Surrogate-model predictions

HfTe5(010) on a HfSiS(001) substrate; surrogate r²SCAN+rVV10; work of separation: 0.25 J/m²